Surrogate-model predictions

Crystal, Space group, System, Theory, Remark, Result
orthorhombic Si₂N₂O, -, "Fᵢ diffusion, singly positive", ML-predicted hybrid DFT (HSE06), -, migration barrier 1.73 eV
rutile SnO2, P42/mnm, Hf on Sn's site next to interstitial C, ML-estimated hybrid DFT (HSE06), -, binding energy (positive if they attract) (Hf_Sn(0) + C_i(+2) → Hf_Sn–C_i(+2)) 0.47 eV
tetragonal ZrO₂, -, "diffusion of the B_Zr-v_Zr complex, net charge -5", ML-hybrid DFT (HSE06), -, migration barrier 2.38 eV
2H-WS2, P63/mmc, Si on W's site next to Sn on W's site, surrogate hybrid DFT (HSE06), shallow levels aren't counted, transition level above valence band (-2/-3) 1.31 eV
zinc blende GaSb, -, Ga_Sb–Nb_Ga center, ML-hybrid DFT (HSE06), -, binding energy (positive if they attract) (between neutral defects) 0.47 eV
rutile TiO₂, -, "Asᵢ diffusion, triply positive", ML-hybrid DFT (HSE06), -, migration barrier 1.21 eV
monoclinic HfO₂, No. 14, Naᵢ–Oᵢ center, surrogate hybrid DFT (HSE06), -, binding energy (positive if they attract) (Na_i(+1) + O_i(0) → Na_i–O_i(+1)) 0.27 eV
hexagonal GaN, -, Cd_Ga–Feᵢ center, ML-estimated hybrid DFT (HSE06), -, binding energy (positive if they attract) (Fermi level at the valence band's top) 1.2 eV
diamond-cubic Ge, -, Al_Ge–Te_Ge center, surrogate hybrid DFT (HSE06), -, binding energy (positive if they attract) (Fermi level at the conduction band's bottom) 0.84 eV
wurtzite AlN, P63mc, La on Al's site next to Y on Al's site, estimated hybrid DFT (HSE06), -, binding energy (positive if they attract) (La_Al(+1) + Y_Al(0) → La_Al–Y_Al(+1)) 0.04 eV
bixbyite In2O3, Ia-3, W on In's site next to W on In's site, surrogate hybrid DFT (HSE06), shallow levels aren't counted, transition level above valence band (+6/+5) 1.84 eV
hexagonal BN, -, Zn substituting for B next to interstitial Cu, estimated hybrid DFT (HSE06), -, binding energy (positive if they attract) (between neutral defects) 4.74 eV